# Values estimated by a neural network

Formula & Space group & Case & Method & Remark & Result \\
\hline
Sn$_{15.3}$W$_{13.5}$O$_{71.2}$ glass & - & - & ML-r²SCAN & a learned potential made the glass & static dielectric constant 12 \\
Mg3InN3 & Ima2 & (101) surface, from the bulk band edges & ML-r²SCAN & - & ionization energy 4.2 eV \\
(011)-oriented YBeScSe$_4$ surface & Imma & from the bulk band edges & ML-HSE06 & - & ionization energy 5.2 eV \\
Pnma GdGaO3(110) on C2/c CaGa4O7(100) & - & - & ML-r²SCAN+rVV10 with HSE06 band edges & 4f levels left out & valence band offset ΔE$_v$ (positive if lower in CaGa$_4$O$_7$) -0.2 eV \\
Re(10$\bar{1}$0)–single-layer Sb$_2$Te$_3$ interface & - & - & ML-r²SCAN+rVV10 & - & unrelaxed work of separation W$_{sep}$ 3.5 J m⁻² \\
CoPdP$_2$O$_7$ & C2 & - & ML-HSE06 & - & optical permittivity ε$_{opt}$ 3.6 \\
Sr$_3$BeGa$_2$SeS$_6$ & R3 & - & ML-r²SCAN+rVV10 & - & ΔH$_f$ -1.6 eV per atom \\
NaLa7Bi7IO32 & P2 & - & ML-HSE06 & - & estimated bandgap energy 2.1 eV \\